Estimates, from a fitted model

# ML-estimated atomic volume [Å³]; ML-estimated formation energy [eV per atom]; ML-estimated highest Raman-active frequency [cm⁻¹]
V2Si0.05Te1.95O9: 13.3 -1.81 950
GaSeC3Cl5NS: 23 -0.38 1600
LiOs2Ge: 13.1 -0.12 460
LiTa4Sb3O15: 13.0 -2.49 940
LaPt0.66Si1.34: 21 -1.07 360
Cs3Ag20Te13: 27 -0.31 170
Ba5In2Ga2RhClO13: 15.5 -2.39 760
CuAgP3O9: 12.1 -1.97 1300
CsMn3: 26 0.09 290
Rb0.95K0.05CdF3 [Pm-3m]: 17.0 -2.68 410
ZrHg3O2Cl6: 24 -1.38 680
V3Co2H3PbO9 [R3m]: 10.2 -1.78 1600
Al0.7Ga0.3: 17.3 -0.03 310
KVH1.95N0.05I2O9: 14.1 -1.15 1800
Gd2Pd17: 15.9 -0.36 210
K9Ti3NbOF24: 15.6 -3.38 730